Formula	Symmetry	Case	Method	Remark	Result
NbSn2Bi	P4/nmm	-	ML-r2SCAN	-	bulk resistivity at room temperature 57 μΩ·cm
triclinic NaSm(SeO4)2	No. 2	interstitial O (O_i)	ML-r2SCAN with HSE06 band edges	further charges may be stable; 4f levels left out	(0/1-) thermodynamic transition level above the valence band edge 3.12 eV
monoclinic PoO2 (polonium(IV) oxide)	No. 14	(010) slab	ML-r2SCAN	-	surface energy σ 0.47 J m⁻²
trigonal SrZnCoF6	No. 163	-	ML-HSE06	-	high-frequency dielectric constant ε_∞ 2.13
orthorhombic Nd2BeO4	No. 33	temperature: 300	ML-r2SCAN+rVV10	-	κ_L (avg., isotopically pure, 300 K, r2SCAN-BTE) 1.88 W/m·K
crystalline Au3Ni deposited on ZrO2	-	-	ML-r2SCAN	a learned potential made the glass; this method failed a lab check	metal gate effective work function 4.83 eV
NbPd3 on ZnO(0001)	-	-	ML-r2SCAN with HSE06 band edges	this method failed a lab check	n-type barrier height -0.54 eV
orthorhombic Lu2MgSiC	No. 63	-	ML-r2SCAN	-	estimated band-gap energy 0.00 eV